Predictions of a model fitted to DFT (not first-principles results).

AlIn4Mg2La (R-3m) / ML-r2SCAN meta-GGA / plasma frequency 5.09 eV
CaPbZnTiO6 (Pc) / ML-r²SCAN+rVV10 / formation energy -2.36 eV/atom